Compound & Symmetry & Case & Functional & Workfunction [eV] \\
\hline
ordered OCd0.5Zn0.5 & P4/mmm, tetragonal & (102) slab & ML-r²SCAN+rVV10 & 4.71 \\
Au3Y2La & Cmmm, orthorhombic & (010) slab & ML-DFT-r2SCAN & 3.07 \\
W2CrN3 & Cmcm, orthorhombic & (116) slab & ML-DFT-r2SCAN & 4.39 \\
MnSrC & P4/nmm, tetragonal & (001) slab & ML-r²SCAN+rVV10 & 3.35 \\
PtSc2Si2 & P4/mbm, tetragonal & (110) slab & ML-DFT-r2SCAN & 3.47 \\
Fe22WB6 & F-43m, cubic & (110) slab & ML-DFT-r2SCAN & 4.36 \\
Sr & P63/mmc, hexagonal & (0001) slab & ML-DFT-r2SCAN & 2.75 \\
BeY4S2 & Cmcm, orthorhombic & (010) slab & ML-DFT-r2SCAN & 3.05 \\
OsWCu & Imma, orthorhombic & (110) slab & ML-DFT-r2SCAN & 4.79 \\
Al2Rh2C3 & C2/m, monoclinic & (131) slab & ML-DFT-r2SCAN & 4.65 \\
Pt4NdNa & F-43m, cubic & (100) slab & ML-r²SCAN+rVV10 & 3.61 \\
Al2AuMg & Fm-3m, cubic & (210) slab & ML-DFT-r2SCAN & 3.96 \\
Ir2Ca8Si & C2/m, monoclinic & (112) slab & ML-DFT-r2SCAN & 2.75 \\
Mn2Ge & P63/mmc, hexagonal & (0001) slab & ML-DFT-PBEsol & 4.03 \\
In3Ca2 & Immm, orthorhombic & (001) slab & ML-DFT-r2SCAN & 2.64 \\
Ta2Se & P4/ncc, tetragonal & (100) slab & ML-rev-vdW-DF2 & 3.97 \\